## V$_5$GeSb$_3$ (P6$_3$/mcm, hexagonal)
ML-r²SCAN results
R(450 nm): 44 %

## V9P3Au2C4N (P3m1)
ML-r²SCAN results
R(450 nm): 51 %

## UNbB$_2$ (Pnma, orthorhombic)
ML-r²SCAN results
R(450 nm): 51 %

## Ca$_2$Ir$_4$Ga$_3$Cu (P$\bar{4}$m2, tetragonal)
ML-r²SCAN results
R(450 nm): 55 %

## AgIn$_3$Y$_2$Se$_8$ (R3m, rhombohedral)
ML-r²SCAN+rVV10 results
R(450 nm): 28 %

## Al$_6$Si$_2$B (P$\bar{6}$2m, hexagonal)
ML-r²SCAN results
R(450 nm): 74 %

## ScIrTe (F$\bar{4}$3m, cubic)
ML-r²SCAN results
R(450 nm): 44 %

## Sc$_3$Ni$_2$Ag$_3$ (P$\bar{6}$2m, hexagonal)
ML-r²SCAN results
R(450 nm): 50 %

## AlPt$_3$Zn (I$\bar{4}$, tetragonal)
ML-r²SCAN results
R(450 nm): 55 %

## SrHfMg$_2$Bi$_4$ (I4mm, tetragonal)
ML-r²SCAN+rVV10 results
R(450 nm): 50 %

## FeCaCu$_{10}$ (Pmmm, orthorhombic)
ML-r²SCAN results
R(450 nm): 59 %

## BaRhPtGe (P4/nmm, tetragonal)
ML-r²SCAN results
R(450 nm): 40 %

## La$_6$SbSe$_3$O$_2$ (C2/m, monoclinic)
ML-r²SCAN+rVV10 results
R(450 nm): 23 %

## Zn$_3$SiAgAu$_6$ (C2/m, monoclinic)
ML-r²SCAN results
R(450 nm): 67 %

## Ti3MgO3 (P4/mmm)
ML-r²SCAN results
R(450 nm): 45 %

## BaY$_4$S$_5$ (C2/m, monoclinic)
ML-r²SCAN results
R(450 nm): 16 %